These calculated values have been blurred a little, so none is exact

Within approximate hybrid DFT (HSE06), the B_Si–Al_Si complex in alpha-quartz SiO2 (P3_221) is found to have a trap level Et − Ev (-2/-1) of 3.92 eV.

The H_i–F_i complex in monoclinic HfO2 (P2_1/c) was studied in approximate hybrid DFT (HSE06) (remark: F_i–H_i can rearrange into a lower defect), where its trap level Et − Ev (0/+1) equals 1.07 eV.

Be on In's site next to Be on In's site in zinc-blende InP (F-43m) was studied in approximate hybrid DFT (HSE06) (remark: the host may rearrange around Be_In–Be_In(0)), where its trap level Et − Ev (-2/0) equals 0.48 eV.

Within approximate hybrid DFT (HSE06), La on Al's site next to Ti on Al's site in alpha-Al2O3 (R-3c) is found to have a trap level Et − Ev (0/+1) of 4.1 eV.

Cd on Ga's site next to Sc on Ga's site in wurtzite GaN (P63mc) was studied in approximate hybrid DFT (HSE06), where its trap level Et − Ev (-1/0) equals -0.05 eV.

Within approximate hybrid DFT (HSE06), Sc on Al's site next to Sc on Al's site in wurtzite AlN (P63mc) is found to have a trap level Et − Ev (-1/0) of 5.23 eV.

Within approximate hybrid DFT (HSE06), the Fe_Ga–C_O complex in β-Ga2O3 (C2/m) is found to have a trap level Et − Ev (+1/+3) of 2.12 eV.

The C_i–Sc_Si complex in 4H-SiC was studied in approximate hybrid DFT (HSE06), where its trap level Et − Ev (-1/0) equals 2.35 eV.

Al_Si in beta-Si3N4 was studied in approximate hybrid DFT (HSE06), where its trap level Et − Ev (-1/0) equals 0.92 eV.

V_O in C-type Y2O3 was studied in approximate hybrid DFT (HSE06), where its trap level Et − Ev (-1/0) equals 5.07 eV.

Al on Si's site next to C on N's site in Si2N2O (Cmc21) was studied in approximate hybrid DFT (HSE06) (remark: the host may rearrange around Al_Si–C_N(+2)), where its trap level Et − Ev (0/+2) equals 0.81 eV.

The W_Hf–Sc_Hf complex in ordered Hf0.5Zr0.5O2 (Pc) (modeled as an ordered alloy) was studied in approximate hybrid DFT (HSE06), where its trap level Et − Ev (-2/-1) equals 4.56 eV.

Ti_W in 2H-WSe2 (P6_3/mmc) was studied in approximate hybrid DFT (HSE06), where its trap level Et − Ev (-2/-1) equals 0.64 eV.

The V_Mg–Ti_Mg complex in magnesium oxide MgO (Fm-3m) was studied in approximate hybrid DFT (HSE06), where its trap level Et − Ev (-1/0) equals 4.05 eV.

Si on B's site next to a vacancy of N in BN (F-43m) was studied in approximate hybrid DFT (HSE06), where its trap level Et − Ev (0/+1) equals 2.72 eV.

Within approximate hybrid DFT (HSE06), the V_As–Si_Ga complex in cubic GaAs (remark: Si_Ga–v_As can rearrange into a lower defect) is found to have a trap level Et − Ev (0/+2) of 0.51 eV.